ML-r2SCAN+rVV10 gives bilayer GeP$_{2}$ (remark: this method failed a lab check) an ideal work of separation of 0.30 J/m^2.

ML-r2SCAN gives the (10$\bar{1}$0) face of Zn$_{4}$Pd$_{6}$Co$_{4}$Sc$_{5}$Sb in P$\bar{6}$, hexagonal a surface energy per unit area of 1.5 J/m^2.